Estimated by a model fitted to DFT

At the surrogate r²SCAN+rVV10 level, a tetragonal tungsten disilicide (101)/hcp thallium (10-10) junction shows a work of separation of 1.36 J m-2.
According to surrogate r²SCAN+rVV10, a hexagonal zirconium (10-11)/trigonal IrGe4 (10-11) junction has a work of separation of 3.61 J m-2.
At the surrogate r²SCAN+rVV10 level, a tetragonal thorium oxytelluride (001)/spinel cobalt(II,III) oxide (100) junction shows a work of separation of 1.8 J m-2.
According to surrogate r²SCAN+rVV10, C2/c Cu6Sn5(110) on P4/mmm CoPt(100) has a work of separation of 3.32 J m-2.
At the surrogate r²SCAN+rVV10 level, a hexagonal ruthenium (10-11)/cubic zinc ferrite (100) junction (remark: this method failed a lab check: work of separation) shows a work of separation of 2.23 J m-2.
At the surrogate r²SCAN+rVV10 level, an indium monoselenide (0001) [P63/mmc]/tetragonal barium trisulfide (100) junction shows a work of separation of 0.32 J m-2.
At the surrogate r²SCAN+rVV10 level, the cerium (001)/B-terminated scandium diboride (11−21) interface (remark: this method has passed no lab check, and failed one on pairs that react) shows a work of separation of 3.69 J m-2.
According to surrogate r²SCAN+rVV10, a cubic germanium (100)/hexagonal SrP (10-10) junction has a work of separation of 1.62 J m-2.
According to surrogate r²SCAN+rVV10, a monoclinic CuAl (001)/cubic scandium trialuminide (110) junction has a work of separation of 3.18 J m-2.
According to surrogate r²SCAN+rVV10, Pnma NiSi(001) on I-4 ZnGa2S4(100) (remark: this method failed a lab check: work of separation) has a work of separation of 1.16 J m-2.
According to surrogate r²SCAN+rVV10, a hexagonal zinc (10-10)/monoclinic lutetium tantalate (010) junction (remark: this method failed a lab check: work of separation) has a work of separation of 0.39 J m-2.
At the surrogate r²SCAN+rVV10 level, a bcc niobium (111)/orthorhombic platinum silicide (101) junction shows a work of separation of 3.87 J m-2.
At the surrogate r²SCAN+rVV10 level, a cubic SrHg (110)/cubic germanium (100) junction (remark: this method failed a lab check: work of separation) shows a work of separation of 1.71 J m-2.
According to surrogate r²SCAN+rVV10, a tetragonal tin (100)/hexagonal LaZn5 (11-21) junction has a work of separation of 1.75 J m-2.
According to surrogate r²SCAN+rVV10, a tetragonal tungsten disilicide (101)/CsCl-type LiTl (100) junction has a work of separation of 1.84 J m-2.
According to surrogate r²SCAN+rVV10, Fm-3m SrO(100) on Fm-3m RbF(100) has a work of separation of 0.3 J m-2.
At the surrogate r²SCAN+rVV10 level, a rhombohedral antimony triiodide (0001)/rhombohedral uranyl fluoride (0001) junction shows a work of separation of 0.2 J m-2.
According to surrogate r²SCAN+rVV10, a cubic holmium monotelluride (100)/scheelite-type SrZnF4 (001) junction (remark: this method failed a lab check: work of separation) has a work of separation of 1.05 J m-2.
At the surrogate r²SCAN+rVV10 level, the zinc (0001)/corundum-type indium oxide (11−20) interface (remark: this method failed a lab check: a work of adhesion's change between two substrates) shows a work of separation of 0.93 J m-2.
According to surrogate r²SCAN+rVV10, a hexagonal cadmium (0001)/orthorhombic calcium hydride (001) junction (remark: this method failed a lab check: work of separation) has a work of separation of 0.62 J m-2.
According to surrogate r²SCAN+rVV10, the calcium (111)/lanthanum scandate (010) interface (remark: this method failed a lab check: a work of adhesion's change between two substrates) has a work of separation of 1.82 J m-2.
According to surrogate r²SCAN+rVV10, a palmierite-type Ba3P2O8 (0001)/trigonal MgO2H2 (0001) junction has a work of separation of 0.73 J m-2.
At the surrogate r²SCAN+rVV10 level, a cubic niobium-tin (111)/rhombohedral MgAl2Se4 (0001) junction (remark: this method failed a lab check: work of separation) shows a work of separation of 0.73 J m-2.
At the surrogate r²SCAN+rVV10 level, a cubic hafnium nitride (100)/trigonal CaMg2As2 (0001) junction (remark: this method failed a lab check: work of separation) shows a work of separation of 0.96 J m-2.